Machine-learning estimates, not calculations

{"compound": "P63/mmc V2AlC(0001) on Fm-3m Co2MnGe(100)", "method": "ML-estimated r²SCAN+rVV10", "work of separation [J/m²]": 5.44}